Task: estimate the ML-r²SCAN result for YPdP (space group #63).
Answer: longitudinal speed of sound 5.4 km s⁻¹

Task: estimate the ML-r²SCAN result for CrFeTe4Ru4 (space group #225).
Answer: longitudinal speed of sound 4.6 km s⁻¹

Task: estimate the ML-r²SCAN+rVV10 result for TaMnZnSe6 (space group #140).
Answer: longitudinal speed of sound 3.2 km s⁻¹

Q: What does ML-r²SCAN+U give for LiMoO2(PO4) (space group #14)?
A: The longitudinal speed of sound is 5.5 km s⁻¹.

Task: estimate the ML-r²SCAN result for Ca6PdPt (space group #216).
Answer: longitudinal speed of sound 3.7 km s⁻¹

Q: What does ML-r²SCAN give for BiSn2TaO8 (space group #12)?
A: The longitudinal speed of sound is 5.8 km s⁻¹.

Task: estimate the ML-r²SCAN result for GaCo2Al (space group #99).
Answer: longitudinal speed of sound 6.2 km s⁻¹

Task: estimate the ML-r²SCAN result for Ca3Ga24Ir4Rh8 (space group #71).
Answer: longitudinal speed of sound 4.7 km s⁻¹

Q: What does ML-r²SCAN give for Ba16CoAs5 (space group C2/m)?
A: The longitudinal speed of sound is 2.3 km s⁻¹.

Task: estimate the ML-r²SCAN result for Hf2Ni9Al (space group #123).
Answer: longitudinal speed of sound 5.6 km s⁻¹

Task: estimate the ML-r²SCAN+rVV10 result for HfTiS4 (space group #10).
Answer: longitudinal speed of sound 4.1 km s⁻¹

Task: estimate the ML-r²SCAN result for MoMnP8 (space group P-31c).
Answer: longitudinal speed of sound 8.2 km s⁻¹

Task: estimate the ML-r²SCAN result for Zn2Al3 (space group #12).
Answer: longitudinal speed of sound 5.2 km s⁻¹

Q: What does ML-r²SCAN give for SrZr2Zn (space group P4mm)?
A: The longitudinal speed of sound is 4.1 km s⁻¹.

Task: estimate the ML-r²SCAN result for In2Ni4SP3 (space group #115).
Answer: longitudinal speed of sound 5.3 km s⁻¹

Task: estimate the ML-r²SCAN result for Zr6Ti3Ge3C4 (space group #36).
Answer: longitudinal speed of sound 6.9 km s⁻¹

Task: estimate the ML-r²SCAN result for V8CrCo2Ru (space group I222).
Answer: longitudinal speed of sound 6.7 km s⁻¹

Q: What does ML-r²SCAN give for AuSbSe (space group #164)?
A: The longitudinal speed of sound is 2.9 km s⁻¹.

Task: estimate the ML-r²SCAN+rVV10 result for CaIrGa (space group #129).
Answer: longitudinal speed of sound 3.9 km s⁻¹

Task: estimate the ML-r²SCAN result for TmScGa4Ni9 (space group Fmm2).
Answer: longitudinal speed of sound 5.2 km s⁻¹

Task: estimate the ML-r²SCAN result for CaZn2Se2S (space group #8).
Answer: longitudinal speed of sound 4.2 km s⁻¹

Task: estimate the ML-r²SCAN+U result for ZnPt3O7 (space group #148).
Answer: longitudinal speed of sound 3.9 km s⁻¹

Task: estimate the ML-r²SCAN result for La5Si2 (space group #72).
Answer: longitudinal speed of sound 3.4 km s⁻¹

Q: What does ML-r²SCAN give for Sc8RuRh5 (space group #82)?
A: The longitudinal speed of sound is 5.1 km s⁻¹.